ML-r2SCAN+rVV10 predicts that Ga₆Mg₃Si₂GeAs₁₂ (Cc) has a bulk modulus of 69 GPa.
ML-r2SCAN+rVV10 gives C₁₃H₁₁Br₂AsO (P-1) an electron effective mass of 5.1 electron masses.
ML-r2SCAN+rVV10 with HSE06 band edges gives a Ge vacancy (VGe) in CdAg₂GeSe₃S (Cm) (remark: further charges may be stable) a transition level above valence band (+1/0) of 0.59 eV.
ML-r2SCAN with hybrid band edges gives samarium oxide in contact with 1L-MoS₂ (remark: a learned potential made the glass; this method failed a lab check; 4f levels left out) an electron barrier of 3.20 eV.